{"compound": "As1 O8 V1 Y2", "space_group": "P3m1", "method": "ML-r²SCAN", "incompressibility [GPa]": 126}
{"compound": "cubic CuI (111)A/trigonal La2O2S (01-11) interface", "method": "ML-r²SCAN+rVV10 with HSE06 band edges", "band offset VBM(CuI) − VBM(La2O2S) [eV]": 1.42}